Compound  Space group  System  Method  Remark  E(0/-1) - E_VBM [eV]
WO2 (tungsten(IV) oxide)  P6_3/mmc, No. 194  O-on-W antisite defect  ML-DD-RSH-CAM  further charges may be stable  1.4
MoAl2O5  P-1, No. 2  interstitial Al  ML-r2SCAN+rVV10 with HSE06 band edges  further charges may be stable  2.5
Rb2Pt(CN)4 (rubidium platinocyanide)  Imma, No. 74  H interstitial defect  ML-DD-RSH-CAM  further charges may be stable  4.7
CdCaTe2  P3m1, No. 156  Cd-on-Te antisite defect  ML-r2SCAN+rVV10 with HSE06 band edges  further charges may be stable  1.8